Neural-network predictions for possibly hypothetical materials (not simulated directly).

K2Pd3Se4 (Fddd, No. 70)
functional: ML-r²SCAN and r²SCAN+rVV10
static dielectric constant: 11.8

Fm-3m RbF(100) on P21/m ZrS3(001)
functional: ML-r²SCAN+rVV10 with HSE06 band edges
valence offset (film less substrate): -0.93 eV

SrAl(PO4)2 (P-3m1)
functional: ML-DFT-r2SCAN
shear modulus: 45.8 GPa

Ac3Zn2MnO9 (P-3m1, No. 164)
functional: ML-DFT-HSE06
estimated band gap: 0.00 eV